Machine-learning estimates, not calculations

Crystal	Theory	Remark	Result
R-3m PtTe(0001) on P63/mcm Sc5Ge3(0001)	ML-estimated r2SCAN+rVV10	-	work of separation (WoS) 1.8 J m-2
Pm-3m YPd3(100) on Fm-3m PbF2(110)	ML-estimated r2SCAN+rVV10	this method failed a lab check: work of separation	work of separation (WoS) 1.6 J m-2
Ti₃SiC₂(0001) deposited on B₆O(0001)	ML-estimated r2SCAN+rVV10	this method failed a lab check: work of separation	work of separation (WoS) 4.9 J m-2
R-3m KErTe2(11-20) on C2/m Sc2Si2O7(110)	ML-estimated r2SCAN+rVV10	-	work of separation (WoS) 0.6 J m-2
P-4m2 AlGaAs2(100) [zincblende (110)] on Fm-3m AgCl(100)	ML-estimated r2SCAN+rVV10	-	work of separation (WoS) 1.1 J m-2
LiRhO₂(0001) deposited on RuAs₂(001)	ML-estimated r2SCAN+rVV10	-	work of separation (WoS) 1.2 J m-2
Fm-3m PbS(100) on Fd-3m MgAl2O4(100)	ML-estimated r2SCAN+rVV10	-	work of separation (WoS) 1.3 J m-2
W₅Si₃(100) deposited on HfSiS(001)	ML-estimated r2SCAN+rVV10	-	work of separation (WoS) 1.3 J m-2
P2/c ScTaO4(010) on P41212 SiO2(001)	ML-estimated r2SCAN+rVV10	-	work of separation (WoS) 2.9 J m-2
Pd(001)–SnO(001) (litharge structure) interface	ML-estimated r2SCAN+rVV10	this method failed a lab check: a work of adhesion's change between two substrates	interfacial cleavage energy 2.3 J m-2
Pm-3m CuAu3(110) on P63/mmc Ti(10-10)	ML-estimated r2SCAN+rVV10	-	work of separation (WoS) 4.1 J m-2
Rh₂O₃(001) deposited on SrBi₂O₄(100)	ML-estimated r2SCAN+rVV10	-	work of separation (WoS) 0.8 J m-2
TbTe(100) deposited on HgF₂(100)	ML-estimated r2SCAN+rVV10	this method failed a lab check: work of separation	work of separation (WoS) 3.2 J m-2
Al(100) deposited on Pt(111)	ML-estimated r2SCAN+rVV10	-	work of separation (WoS) 5 J m-2
Rh(110) deposited on HfSiO₄(110)	ML-estimated r2SCAN+rVV10	this method failed a lab check: work of separation	work of separation (WoS) 1.1 J m-2
SrGa₂Te₄(110) deposited on InSe(0001) (P6̄m2)	ML-estimated r2SCAN+rVV10	-	work of separation (WoS) 0.2 J m-2